According to ML-r2SCAN, Ti$_3$Ni$_8$S (Immm, no. 71) has a sunlight absorbed by an opaque piece of 40.2 %.

According to ML-r2SCAN, BaTiTe$_3$ (P6$_3$/mmc, no. 194) has a sunlight absorbed by an opaque piece of 62.7 %.

According to ML-r2SCAN, SrCaTa$_2$Al$_3$Zn$_2$Cu$_4$ (P4mm, no. 99) has a sunlight absorbed by an opaque piece of 42.3 %.

According to ML-r2SCAN+rVV10, La$_3$Sb$_2$S (Immm, no. 71) has a sunlight absorbed by an opaque piece of 65.3 %.

According to ML-r2SCAN, SrYFe$_4$Al$_2$ (P$\bar{6}$m2, no. 187) has a sunlight absorbed by an opaque piece of 44.1 %.

At the ML-r2SCAN level, Zr$_2$TaZn (Pmmm, no. 47) shows a sunlight absorbed by an opaque piece of 39.0 %.

According to ML-r2SCAN, Sr2MgIr3Al4 (P-4m2) has a sunlight absorbed by an opaque piece of 36.2 %.

At the ML-r2SCAN level, La4Y2ZnCu9Ge2 (I4/mmm) shows a sunlight absorbed by an opaque piece of 41.7 %.

At the ML-r2SCAN level, CaTaO$_3$ (I4$_1$/acd, no. 142) shows a sunlight absorbed by an opaque piece of 51.6 %.

At the ML-r2SCAN level, RhPt4Pd (P4/mmm) shows a sunlight absorbed by an opaque piece of 20.2 %.

At the ML-r2SCAN+rVV10 level, Sc4SiSn3 (I4/mmm) shows a sunlight absorbed by an opaque piece of 44.8 %.

At the ML-r2SCAN level, InAg$_6$Zn$_5$ (Cmmm, no. 65) shows a sunlight absorbed by an opaque piece of 19.3 %.

According to ML-r2SCAN, Pt$_5$AlSn (P4/mmm, no. 123) has a sunlight absorbed by an opaque piece of 36.6 %.

According to ML-r2SCAN, La$_4$InSi$_3$ (P4/mmm, no. 123) has a sunlight absorbed by an opaque piece of 45.8 %.

At the ML-r2SCAN level, ScCo$_4$ZnGa$_2$ (P4/mmm, no. 123) shows a sunlight absorbed by an opaque piece of 46.8 %.

According to ML-r2SCAN, Hf$_5$Ta$_4$Al$_3$Re$_9$C$_6$ (I$\bar{4}$m2, no. 119) has a sunlight absorbed by an opaque piece of 46.5 %.